Compound; Space group; Case; Method; Remark; Result
ZnAs2; P21/c, #14; zinc vacancy (V_{Zn}) diffusion, path: the easiest; ML-HSE06 on a learned potential's paths; -; migration barrier 1.3 eV
PuO2(SO4); P21/c; -; ML-r2SCAN+U; -; CBM effective mass 15 m_0
Mg7Ca2BaSi3(31-2) slab; Cm, #8; -; ML-r²SCAN; -; E_vac − EF 3.3 eV
Sn3InRb(103) slab; I4mm, #107; -; ML-r²SCAN; -; specific surface energy 0.4 J/m²
Rh6La7; P63/m, #176; neutral lanthanum-site vacancy (V_{La}), La-rich regime; ML-r²SCAN; -; ΔEf 2.5 eV
amorphous Sb71Y16Ta13 oxide; -; -; ML-HSE06; a learned potential made the glass; estimated band gap Eg including band-tail states 3.8 eV
a-As16Te54S30; -; -; ML-r2SCAN with HSE06's shift; "a learned potential made the glass; this method failed a lab check"; estimated optical band gap (Tauc) 0.7 eV
Au6In5; C2/m, #12; -; ML-r2SCAN+rVV10; -; shear modulus G 19 GPa